Surrogate-model predictions

I4/mcm Ta₂B(001) on Pnma NdScO₃(100) | ML-r2SCAN+rVV10 (remark: this method failed a lab check: work of separation) | work of separation W_sep: 2.3 J m-2
Fm-3m PtIn2(110) on Pa-3 PdSb2(110) | ML-r2SCAN+rVV10 | work of separation W_sep: 1.8 J m-2
Fddd TiGe2(111) on Pm-3m CuAu3(100) | ML-r2SCAN+rVV10 | work of separation W_sep: 2.3 J m-2
I-4 ZnAl₂Se₄(001) on R-3m Ba₂NF(10-14) | ML-r2SCAN+rVV10 | work of separation W_sep: 1.6 J m-2